Surrogate-model predictions

- MgSe$_2$ (100) on a lead chlorofluoride (001) substrate: surrogate r2SCAN+rVV10 ideal work of separation (W$_{sep}$) 0.3 J/m^2
- GaO$_2$H (100) on a lithium antimonide (100) substrate: surrogate r2SCAN+rVV10 ideal work of separation (W$_{sep}$) 0.8 J/m^2
- Co$_2$FeAl (110) on a magnesium stannide (110) substrate: surrogate r2SCAN+rVV10 (remark: this method failed a lab check: work of separation) ideal work of separation (W$_{sep}$) 2.3 J/m^2
- Pcca BiGaO3(010) on Pnna BiTaO4(010): surrogate r2SCAN+rVV10 ideal work of separation (W$_{sep}$) 1.5 J/m^2
- zirconium diboride (10$\bar{1}$1) on a bismuth (01$\bar{1}$2) substrate: surrogate r2SCAN+rVV10 ideal work of separation (W$_{sep}$) 1.8 J/m^2
- niobium (110) on an Ag$_2$BaSnS$_4$ (100) substrate: surrogate r2SCAN+rVV10 (remark: this method failed a lab check: work of separation) ideal work of separation (W$_{sep}$) 2.6 J/m^2
- aluminum diboride (10$\bar{1}$1) on a magnesium phosphide (110) substrate: surrogate r2SCAN+rVV10 (remark: this method failed a lab check: work of separation) ideal work of separation (W$_{sep}$) 1.3 J/m^2
- strontium stannate (010) on a Sr$_3$Ti$_2$O$_7$ (001) substrate: surrogate r2SCAN+rVV10 ideal work of separation (W$_{sep}$) 2.8 J/m^2
- dicobalt silicide (001) on a tungsten ditelluride (001) substrate: surrogate r2SCAN+rVV10 ideal work of separation (W$_{sep}$) 1 J/m^2
- lanthanum dihydride (111) on a beryllium sulfide (111)A substrate: surrogate r2SCAN+rVV10 (remark: this method failed a lab check: work of separation) ideal work of separation (W$_{sep}$) 1.3 J/m^2
- aluminum diboride (10$\bar{1}$2) on a Pd$_2$Ge (10$\bar{1}$0) substrate: surrogate r2SCAN+rVV10 ideal work of separation (W$_{sep}$) 3 J/m^2
- zirconium triselenide (001) on a gadolinium orthogallate (110) substrate: surrogate r2SCAN+rVV10 ideal work of separation (W$_{sep}$) 0.6 J/m^2
- zirconium dihydride (101) on a NdGa$_2$ (10$\bar{1}$1) substrate: surrogate r2SCAN+rVV10 ideal work of separation (W$_{sep}$) 1.9 J/m^2
- nickel (001) on platinum silicide (210) (MnP type): surrogate r2SCAN+rVV10 (remark: this method has passed no lab check, and failed one on pairs that react) separation work 3.5 J/m^2
- magnesium diboride (10$\bar{1}$0) on a zirconium germanate (112) substrate: surrogate r2SCAN+rVV10 (remark: this method failed a lab check: work of separation) ideal work of separation (W$_{sep}$) 2.8 J/m^2
- Ag$_3$Sn (100) on a CaTi$_2$O$_4$ (010) substrate: surrogate r2SCAN+rVV10 ideal work of separation (W$_{sep}$) 1.6 J/m^2
- SrTiN$_2$ (001) on a strontium titanate (100) substrate: surrogate r2SCAN+rVV10 ideal work of separation (W$_{sep}$) 3.2 J/m^2
- indium monotelluride (111) on a RbTmO$_2$ (0001) substrate: surrogate r2SCAN+rVV10 (remark: this method failed a lab check: work of separation) ideal work of separation (W$_{sep}$) 0.5 J/m^2
- protactinium (110) on a cesium (100) substrate: surrogate r2SCAN+rVV10 ideal work of separation (W$_{sep}$) 0.7 J/m^2
- CuAu (101) on thorium dioxide (110) (fluorite type): surrogate r2SCAN+rVV10 (remark: this method failed a lab check: a work of adhesion's change between two substrates) separation work 1 J/m^2
- copper (100) on a LaPt$_2$ (100) substrate: surrogate r2SCAN+rVV10 ideal work of separation (W$_{sep}$) 2.9 J/m^2
- Ta$_2$GaC (0001) on a zirconium dihydride (112) substrate: surrogate r2SCAN+rVV10 ideal work of separation (W$_{sep}$) 2.9 J/m^2
- tungsten carbide (11$\bar{2}$0) on a silver (111) substrate: surrogate r2SCAN+rVV10 ideal work of separation (W$_{sep}$) 2.6 J/m^2
- Cmcm NiB(110) on Fm-3m ScS(100): surrogate r2SCAN+rVV10 ideal work of separation (W$_{sep}$) 2.1 J/m^2